## intermetallic GaV₅ in Pmma, no. 51
ML-r²SCAN results
R_min at the reflectivity dip: 52.4 %